Values estimated by a neural network

Calculations on tetragonal Au₂InLa₂ in P4/mbm with ML-r²SCAN yield a lightness in the CIE L*a*b* color space of 77.0.
With ML-r²SCAN, we obtain for orthorhombic Fe₆SiZn₅ in Cmmm a lightness in the CIE L*a*b* color space of 78.4.
With ML-r²SCAN, we obtain for tetragonal CaIr₂Zn₄ in I4/mmm a lightness in the CIE L*a*b* color space of 74.1.
Calculations on tetragonal BiHfPt₅ in P4/mmm with ML-r²SCAN yield a lightness in the CIE L*a*b* color space of 81.8.
With ML-r²SCAN, we obtain for tetragonal GaPd₃Ta₂ in P4/mmm a lightness in the CIE L*a*b* color space of 79.8.
Calculations on monoclinic AuNi₂Zn₂ in C2/m with ML-r²SCAN yield a lightness in the CIE L*a*b* color space of 78.7.
Calculations on monoclinic Ac₆PS₂Te₃ in C2/m with ML-r2SCAN+rVV10 yield a lightness in the CIE L*a*b* color space of 44.3.
With ML-r²SCAN, we obtain for monoclinic As₃BHf₂SbTl in P2₁/m a lightness in the CIE L*a*b* color space of 74.9.
Calculations on tetragonal BaGaGeRh₂ in I4mm with ML-r²SCAN yield a lightness in the CIE L*a*b* color space of 74.0.
With ML-r²SCAN, we obtain for monoclinic C₂SbTh₂ in C2/c a lightness in the CIE L*a*b* color space of 69.8.
With ML-r²SCAN, we obtain for YCr2P2 in I4/mmm a lightness in the CIE L*a*b* color space of 73.9.
With ML-r²SCAN, we obtain for La2Mg3Cu4 in C2/m a lightness in the CIE L*a*b* color space of 83.0.
With ML-r²SCAN, we obtain for orthorhombic Ba₅InY₆ in Immm a lightness in the CIE L*a*b* color space of 77.5.
With ML-r²SCAN, we obtain for hexagonal C₂SbTeZr₄ in P6̄m2 a lightness in the CIE L*a*b* color space of 74.2.
Calculations on tetragonal Ge₄La₂Ni₃Zn in P4̄m2 with ML-r²SCAN yield a lightness in the CIE L*a*b* color space of 73.0.
With ML-r²SCAN, we obtain for Sn9CuBi2 in P4/mmm a lightness in the CIE L*a*b* color space of 92.7.
Calculations on trigonal CaGa₂Si₂ in P3̄m1 with ML-r²SCAN yield a lightness in the CIE L*a*b* color space of 76.1.
Calculations on hexagonal AlBaPt₂ in P6₃/mmc with ML-r²SCAN yield a lightness in the CIE L*a*b* color space of 75.6.
Calculations on orthorhombic PdSb₇Zr₃ in Pnma with ML-r²SCAN yield a lightness in the CIE L*a*b* color space of 78.9.
Calculations on monoclinic Al₂Sc₅Zn₅ in C2/m with ML-r²SCAN yield a lightness in the CIE L*a*b* color space of 77.0.
With ML-r²SCAN, we obtain for In4ZrN5 in Immm a lightness in the CIE L*a*b* color space of 55.3.
Calculations on hexagonal B₂CuLu₂Rh₇ in P6̄ with ML-r²SCAN yield a lightness in the CIE L*a*b* color space of 80.2.
Calculations on ScRu4Sb2 in P42/mnm with ML-r²SCAN yield a lightness in the CIE L*a*b* color space of 82.0.
With ML-r²SCAN, we obtain for BaYNi2Ge4 in Amm2 a lightness in the CIE L*a*b* color space of 72.0.